Machine-learning estimates, not calculations

{"formula": "Li₂S (110)/K₂O (111)", "xc": "surrogate r2SCAN+rVV10", "work per unit area to separate the interface into two free surfaces [J m⁻²]": 0.31}
{"formula": "HfSi (110)/Pd₄S (100)", "xc": "surrogate r2SCAN+rVV10", "work per unit area to separate the interface into two free surfaces [J m⁻²]": 4.02}
{"formula": "Nb (110)/La₂O₂S (0001)", "xc": "surrogate r2SCAN+rVV10", "remark": "this method failed a lab check: work of separation", "work per unit area to separate the interface into two free surfaces [J m⁻²]": 1.62}
{"formula": "MgAu (100)/Ba₂ZrS₄ (001)", "xc": "surrogate r2SCAN+rVV10", "remark": "this method failed a lab check: work of separation", "work per unit area to separate the interface into two free surfaces [J m⁻²]": 1.02}
{"formula": "P-6m2 NbN(10-12) on Pnma Ni2Si(001)", "xc": "surrogate r2SCAN+rVV10", "work per unit area to separate the interface into two free surfaces [J m⁻²]": 4.14}
{"formula": "MoSe₂ (0001)/RbLaO₂ (101̄4)", "xc": "surrogate r2SCAN+rVV10", "work per unit area to separate the interface into two free surfaces [J m⁻²]": 0.43}
{"formula": "P-3m1 Ta2C(0001) on R-3m RbSmO2(10-11)", "xc": "surrogate r2SCAN+rVV10", "remark": "this method failed a lab check: work of separation", "work per unit area to separate the interface into two free surfaces [J m⁻²]": 1.14}
{"formula": "CsCl (110)/cubic SrZrO₃ (110)", "xc": "surrogate r2SCAN+rVV10", "work per unit area to separate the interface into two free surfaces [J m⁻²]": 0.81}